Approximate values: calculated results with some random noise added.

The approximate HSE06 hybrid DFT number for the binding energy Eb for neutral defects (energy released on pairing) of the Hf_In–Zr_In pair in bixbyite In₂O₃ (Ia3̄) is -0.41 eV.
The approximate HSE06 hybrid DFT data give the binding energy Eb for neutral defects (energy released on pairing) for C on Si's site next to interstitial Cu in diamond cubic Si (Fd-3m) (remark: C_Si–Cu_i(0) is lower with its parts further apart) as 0.54 eV.
Question: For the C_Si–Coᵢ pair in Si, what is the binding energy Eb for neutral defects (energy released on pairing) in approximate HSE06 hybrid DFT? Answer: 0.74 eV.
The approximate HSE06 hybrid DFT value of the binding energy Eb for neutral defects (energy released on pairing) for the Cl_Se–In_Zn pair in SeZn is about 0.5 eV.
For reference, the approximate HSE06 hybrid DFT binding energy Eb for neutral defects (energy released on pairing) for N on O's site next to interstitial Li in wurtzite ZnO (P63mc) is about 1.82 eV.
At the approximate HSE06 hybrid DFT level, the binding energy Eb for neutral defects (energy released on pairing) for C on Ga's site next to S on N's site in wurtzite GaN (P63mc) (remark: the host may rearrange around C_Ga–S_N(0)) is about 0.71 eV.
Entry for the Bi_Si–P_Si pair in Si: approximate HSE06 hybrid DFT binding energy Eb for neutral defects (energy released on pairing) = about 0.52 eV.
